Estimated by a model fitted to DFT

crystal	theory	remark	work of separation W_sep [J/m2]
CsCl-type VTc(110) on an orthorhombic Si2CN4(100) substrate	estimated r2SCAN+rVV10	this method failed a lab check: work of separation	2.2
Fe(110) on MoO2(010) (tugarinovite structure)	estimated r2SCAN+rVV10	this method has passed no lab check, and failed one on pairs that react	2.4
tetragonal TiGa3(001) on a pyrite-type PdAs2(100) substrate	estimated r2SCAN+rVV10	-	2.5
rhombohedral CuGaO2(01-12) on an anti-K2NiF4-type Ca4Bi2O(001) substrate	estimated r2SCAN+rVV10	-	0.8
orthorhombic Zr3AlN(001) on a tetragonal Sn(101) substrate	estimated r2SCAN+rVV10	-	2.5
rhombohedral Y2C(10-14) on an α-GaGeTe(0001) substrate	estimated r2SCAN+rVV10	this method failed a lab check: work of separation	1.1
L12-ordered CuAu3(110) on a rhombohedral Bi(01-12) substrate	estimated r2SCAN+rVV10	-	1.5
zircon-type ThSiO4(110) on an orthorhombic Cu2ZnSiS4(110) substrate	estimated r2SCAN+rVV10	-	0.7
Ag(001)/RuO2(110) interface	estimated r2SCAN+rVV10	this method has passed no lab check, and failed one on pairs that react	1.5
trigonal MgI2(01-11) on an orthorhombic Ag5SbS4(010) substrate	estimated r2SCAN+rVV10	-	0.3
R-3m Sb(0001) on R-3m B(10-11)	estimated r2SCAN+rVV10	this method failed a lab check: work of separation	1.9
cubic TiIr3(110) on a cubic ErAuSn(110) substrate	estimated r2SCAN+rVV10	this method failed a lab check: work of separation	3.8
hexagonal Re(10-10) on a hexagonal NbB2(0001) substrate	estimated r2SCAN+rVV10	-	6
WC-type ZrTe(10-10) on an orthorhombic PdSi(101) substrate	estimated r2SCAN+rVV10	-	0.9
Fm-3m YSe(100) on Cmmm BiTi8O7(010)	estimated r2SCAN+rVV10	-	1.5
cubic MgAl2O4(100) on an orthorhombic PrScO3(100) substrate	estimated r2SCAN+rVV10	-	2.3
cubic Co2MnSi(110) on a tetragonal Zr3Te(110) substrate	estimated r2SCAN+rVV10	-	3.9
Pm-3n Mo3Si(100) on P63mc Ru7B3(10-10)	estimated r2SCAN+rVV10	-	5.5
body-centered cubic Na(100) on a cubic Ge(111) substrate	estimated r2SCAN+rVV10	this method failed a lab check: work of separation	1.5
rhombohedral Sb2Te3(0001) on a cubic ZnS(111)A substrate	estimated r2SCAN+rVV10	-	0.3
orthorhombic Hf3AlN(001) on a hexagonal Nb3S4(10-10) substrate	estimated r2SCAN+rVV10	-	2.1
t-HfO2(100) on a tetragonal Cu2WS4(001) substrate	estimated r2SCAN+rVV10	-	0.4
Na(110) on YAlO3(001) (orthorhombic perovskite structure)	estimated r2SCAN+rVV10	this method failed a lab check: a work of adhesion's change between two substrates	0.7
I41/amd Sn(110) on P-3m1 BaMg2Bi2(0001)	estimated r2SCAN+rVV10	this method failed a lab check: work of separation	0.8